Estimates, from a fitted model

# ML-estimated band gap [electron volts]; ML-estimated Vickers hardness [GPa]; ML-estimated volume per atom [Å³]; ML-estimated static dielectric constant
Cu₁.₈₇Zn₀.₀₅O₀.₉N₀.₁₈: 2.11 2.87 12.90 8.5
Tl4Sn0.8Pb0.2I6: 2.09 0.365 39.1 31.4
LiEuSbO₄: 2.64 7.1 12.73 13.5
BiCuSbS: 0.48 1.76 24.3 23.4
GaErSTe₂: 1.23 2.50 28.2 14.1
potassium lanthanum tin sulfide (KLaSnS₄): 2.73 1.77 27.7 11.7
gallium aluminum nitride (Ga₀.₀₃Al₀.₉₇N): 5.98 17.9 10.46 9.0
strontium neodymium germanide (Sr₁.₉₂Nd₀.₀₈Ge): 0.87 1.78 33.6 25.1